Within ML-HSE06 hybrid DFT, a PbHfS₃(011) slab in #62 (from the bulk band edges) is found to have an ionisation energy of 5.72 eV.
Within ML-r2SCAN with HSE06 band edges, interstitial Sn (Snᵢ) in Mg₆SnO₈ in #225 (growth conditions most conducive to defect formation) (remark: further charges may be stable) is found to have a defect formation enthalpy with the Fermi energy at midgap of 1.36 eV.
the GeAsSe bilayer was studied in ML-r2SCAN+rVV10 (remark: this method failed a lab check), where its work of separation equals 0.272 J/m².
a film of 4H SiC(11-20) on cubic LaP(100) was studied in ML-r2SCAN+rVV10 (remark: this method failed a lab check), where its work of separation equals 1.56 J/m².